Sr₃O₂N₂ (202̄1) in No. 187 | ML-r2SCAN | specific surface energy 0.6 J m-2
CuAuS₃ (0 1 0) in No. 15 | ML-r2SCAN+rVV10 | specific surface energy 0.3 J m-2
MgZnTe₂ (1 1 1) in No. 26 | ML-r2SCAN | specific surface energy 0.3 J m-2
Hf15Zr5As3Ir in C2/m, (010) surface | ML-r2SCAN | specific surface energy 1.9 J m-2